Source of all values: a machine-learned model estimating the named method's output, not calculations or measurements. Some random noise has been added.

When the Ta(Si)-Sb(O) associate in disilicon dinitride oxide (Si2N2O) (Cmc21, no. 36) is treated with ML-predicted HSE06, the binding energy (positive if they attract) (between neutral defects) is 2.7 eV.
When the Be_Ge–Mn_Ge center in quartz-type GeO2 is treated with ML-predicted HSE06, the association energy (positive means attraction) for neutral defects is 2.65 eV.
In the ML-predicted HSE06 description of a substitutional S impurity at the N site paired with the vanadium interstitial in beta-trisilicon tetranitride, the E$_{bind}$ (positive means attraction) for neutral pair from neutral constituents is about 0.6 eV.
Turning to a defect pair of a Bi-for-O substitution and a Zn-for-In substitution in cubic indium oxide, the ML-predicted HSE06 binding energy (positive if they attract) (between neutral defects) amounts to 2.7 eV.
Checked the ML-predicted HSE06 binding energy (positive if they attract) (between neutral defects) for V(In)–Feᵢ in indium gallium zinc oxide (P2/m, ordered alloy structure) and got 7.2 eV.
The binding energy of the complex for neutral pair from neutral constituents (positive = bound) that ML-predicted HSE06 assigns to V_{Zn}-Feᵢ in zinc(II) oxide (ZnO) is 6.1 eV.
Next is the complex formed by the W interstitial and Br substituting for O (W_i–Br_O) in θ-aluminum oxide, where ML-predicted HSE06 puts the pairing energy for neutral pair from neutral constituents (positive means attraction) at -1.2 eV.
Applied to the (Be_Ti + La_Ti) complex in tetragonal SrTiO₃, ML-predicted HSE06 gives the binding energy (positive if they attract) (between neutral defects) as -0.4 eV.
The entry for Ca-site Nb paired with Ca-site Ni in cubic calcium difluoride records the ML-predicted HSE06 binding energy (positive if they attract) (between neutral defects) as 1.31 eV.
The ML-predicted HSE06 value of the E_bind (neutral defects, isolated defects minus complex) for the carbon-silver pair (C_i–Ag_Ti) in tetragonal strontium titanium trioxide is about 2.9 eV.
